Properties predicted by machine learning for possibly hypothetical materials (not first-principles results):

With ML-r²SCAN, we obtain for TlAgMo2SO7 (P-1, No. 2) (calculated at 300 K) a lattice thermal conductivity κ_l in the absence of isotopic disorder of 0.63 W/m·K.
With ML-r²SCAN, we obtain for the KPF6 (100) surface (Fm-3m, No. 225) an E_vac − E_VBM of 9.38 eV.
Calculations on a vacancy on the S sublattice in Sr2MnInS5 (Cmcm, No. 63) (at the chemical potential limit most favorable to the defect) with ML-r2SCAN+rVV10 with HSE06 band edges (remark: further charges may be stable) yield a defect formation energy at mid-gap of 0.62 eV.
Calculations on Sb on Te's site in Cu2CdSiTe2S2 (Fmm2) with ML-DD-RSH-CAM (remark: further charges may be stable) yield an acceptor ionization energy (−1/0) of 0.71 eV.
With ML-r2SCAN+rVV10, we obtain for Cs2Pd3Se4 (Ibam, No. 72) an average electron effective mass of 1.24 m0.
Calculations on Bi3GaS6 (P21/m) with ML-r2SCAN+rVV10 (remark: without LO-TO splitting) yield a maximum zone-center phonon frequency (no LO-TO splitting) of 354 cm⁻¹.
Calculations on the Sr-terminated SrZrO3(010) (orthorhombic perovskite type)–CuZn(110) interface with ML-r2SCAN+rVV10 with HSE06 band edges yield an n-SBH of 2.14 eV.
With ML-r2SCAN with HSE06's shift, we obtain for glassy Hf0.82Al0.1Mg0.08O0.53N0.9 (remark: a learned potential made the glass; this method failed a lab check) an estimated Tauc gap energy E_T of 3.11 eV.